{"formula": "Tl4Na2TeSe2Br12Cl6", "sg": "P-1", "xc": "ML-r2SCAN+rVV10", "formation energy [eV/atom]": -0.8}
{"formula": "Zr2Ti2GaB4Au", "sg": "P4/mmm", "xc": "ML-r2SCAN meta-GGA", "formation energy [eV/atom]": -0.8}
{"formula": "Ti2HfO5", "sg": "C2/m", "xc": "ML-r2SCAN+U", "formation energy [eV/atom]": -3.4}
{"formula": "ThEuSe2", "sg": "C2/m", "xc": "ML-r2SCAN meta-GGA", "formation energy [eV/atom]": -2.0}